These calculated values have been blurred a little, so none is exact.

The acceptor level (0/1-) above Ev obtained with approximate DFT (r2SCAN) for a defect pair of sodium at the calcium position and a vacant fluorine site (NaCa–VF) in fluorite CaF2 is about 6.94 eV.
For the P42/mnm TiO2(110)/P-4m2 InGaSb2(100) [zincblende (110)] heterointerface, the approximate r2SCAN+rVV10 with HSE06 band edges electron barrier from the substrate into the film is 0.0 eV.
According to approximate DFT (r2SCAN), the dopant segregation energy (interface minus Si bulk) for O as an interstitial at the interface of Ge on Si(001) (1.69×10¹⁴ per cm²) (remark: a nearly equal site gives another shift) equals -0.03 eV.
In the approximate hybrid DFT (HSE06) description of N on O's site next to Nb on Sn's site in rutile SnO2 (P42/mnm), the metastable double donor level (2+/1+) below Ec is about 2.5 eV.
Method: approximate HSE06+SOC; property: electron injection barrier shift; structure: silicon contacted by amorphous Ni0.50Si0.50 (sample 4) with Sn in place of Si at site 1 of plane 2 (4 neighboring Si atoms); value: 0.0 eV.
Applied to a defect pair of scandium at the zirconium position and a vacant oxygen site (ScZr–VO) in monoclinic ZrO2 (P21/c), approximate DFT (r2SCAN) gives the energy of the lowest-lying structure found with net charge +1 and pair distance 3.61 Å, referenced to the closest pair as 0.57 eV.
Evaluating the hole barrier from the film into the substrate for the P-1 Mg2V2O7(001)/C2/m Lu2Si2O7(110) heterointerface with approximate r2SCAN+rVV10 with HSE06 band edges gives 0.20 eV.
For N_i migration in tetragonal HfSiO4 (I41/amd, zircon-type, 3- charge state), the upper-bound estimate of the three-dimensional migration energy barrier expected from approximate DFT (r2SCAN) is 1.92 eV.
For P42/mnm GeO2(110) on top of P63mc InN(11-20), the approximate r2SCAN+rVV10 separation work is 1.1 J/m^2.
System: a defect pair of gallium at the silicon position and a silicon-on-carbon antisite defect (GaSi–SiC) in 4H-SiC (remark: Ga_Si–Si_C can rearrange into a lower defect); functional: approximate hybrid DFT (HSE06); binding energy (isolated defects minus complex) for (Ga_Si–Si_C)^1- formed from Ga_Si^1- + Si_C^0: 0.00 eV.
